Estimates, from a fitted model

Each compound, then its ML-estimated formation enthalpy [eV atom⁻¹]
Zn3Na4C2N6 | -0.37
Ba3S4 | -2.1
CeSe2O6 | -1.9
Ga2CuMg | -0.19
Mn2La2O5 | -3.0
cesium hexafluoroiodate(V) | -1.9
Hg3Nd (P63/mmc) | -0.48
HoTe2Cl11 | -1.2
Al12CaTe19 | -0.73
MgAlSc2O6 | -3.6
CsYF4 | -4.0
SnAg8Te6 | -0.17
TmP | -1.7
ORh | -0.70
SnCu8Te6 | -0.17
Hf2CeO6 | -3.8
Dy3Nd2In2TaO13 | -3.3
Ni7Sr6H26 (C2/m) | -0.38
caesium selenide | -1.3
AgGeN | 0.17
YbGe2 | -0.61
NiNaCl3 | -1.4
Al3Co | -0.40
ZrSO5 | -2.5
ScKCl4 | -2.4
Br2TeO3 | -0.57
Cu0.0092Ag0.9108Co2.07S4 (Fd-3m) | -0.44
scandium difluoride | -3.7
Co2SbO | -0.62
GdO9Cl3 | -0.77
SnCaNa3F9 | -3.2
Ba28In11 | -0.34